These calculated values have been blurred a little, so none is exact

Crystal; Space group; System; Theory; Remark; Result
Hf0.5Zr0.5O2 in hafnia's polar orthorhombic form, with Hf and Zr in alternate (001) planes; -; N_O substitutional defect directly beside the Ta_Hf substitutional defect; approximate HSE06; -; binding energy (positive if they attract) (N_O(+2) + Ta_Hf(+1) → N_O–Ta_Hf(+3)) 0.04 eV
bulk 2H-WS2; -; first-neighbour pair formed by the O-on-S substitution and one C atom in place of a host S atom; approximate HSE06; C_S–O_S(0) has its parts in two layers; charge-neutral pair binding energy -0.15 eV
beta-Ga2O3; C2/m; complex of Hf at a site normally held by Ga and the Hf_Ga substitutional defect at nearest-neighbour separation; approximate HSE06; -; binding energy for E_F pinned at mid-gap -0.36 eV
GeO2; P42/mnm; Sc migration by the vacancy mechanism, rutile, on Ge's site, paired with a vacancy of Ge, charge -5; approximate HSE06; The guest and the vacancy have formal charges of one sign, so they may repel, and be kept together only by the definition; migration energy (along [0 0 1]) 2.92 eV
wurtzite ZnO; -; one Ag atom in place of a host Zn atom paired with an interstitial Li atom at nearest-neighbour distance; approximate HSE06; -; binding energy (positive if they attract) (Ag_Zn(0) + Li_i(+1) → Ag_Zn–Li_i(+1)) 0.26 eV
α-Al2O3; -; nearest-neighbour configuration of one Hf atom in place of a host Al atom and the Al vacancy; approximate HSE06; v_Al can rearrange into a lower defect; binding energy (positive if they attract) (Hf_Al(+1) + v_Al(-2) → Hf_Al–v_Al(-1)) 1.3 eV
silicon; -; C on Si's site next to Te on Si's site; approximate HSE06; -; pair binding energy for a Fermi level at the conduction band's bottom 0.77 eV
monoclinic HfO2; -; Zr in place of one Hf atom next to a Li interstitial; approximate HSE06; some electrons of Zr_Hf–Li_i(0) may be the host's own; position of the +1/0 level above the VBM 5.3 eV
zinc-blende GaP; -; complex of Te in place of one P atom and the P vacancy; approximate HSE06; "Te_P–v_P can rearrange into a lower defect; v_P can rearrange into a lower defect"; fixed-charge binding energy (q = +2) 0.04 eV
cubic Y2O3; Ia-3; F on O's site next to N on O's site; approximate HSE06; F_O–N_O(+5) may not be converged; pair binding energy at total charge +5 -0.89 eV
zinc-blende SiGe; -; interstitial H atom as a nearest neighbour of a vacancy left by a missing Ge atom, an ordered alloy; approximate HSE06; "v_Ge–H_i(0) can rearrange into a lower defect; v_Ge(-1) can rearrange into a lower defect"; binding energy (positive if they attract) (v_Ge(-1) + H_i(+1) → v_Ge–H_i(0)) 1.86 eV
wurtzite AlN; -; Zn_Al substitutional defect adjacent to the Mg_Al substitutional defect; approximate HSE06; -; binding energy (positive if they attract) (Mg_Al(0) + Zn_Al(+1) → Mg_Al–Zn_Al(+1)) 0.1 eV
BeO; -; diffusing Ta interstitials in the +5 charge state, wurtzite; approximate r2SCAN; "r2SCAN's barrier changed by +0.32 eV from the smaller supercell to the larger, so it may not be converged in the cell's size; In r2SCAN another form that isn't compact lies up to 0.2 eV below the one that the barrier counts from"; migration enthalpy (within the (0 0 1) plane) 1.4 eV
wurtzite GaN; P63mc; complex of manganese in place of one gallium atom and a vacancy on the gallium site; approximate HSE06; -; binding energy of the neutral pair 0.76 eV
cubic BN; -; nearest-neighbor pair of the B vacancy and C at a B site; approximate HSE06; -; charge-conserving binding energy for C_B(+1) + v_B(-1) → C_B–v_B(0) 1.1 eV
orthorhombic YF3; -; Ge in interstitial configuration, q = 0; approximate r2SCAN; -; long-range migration barrier (along [0 1 0]) 0.13 eV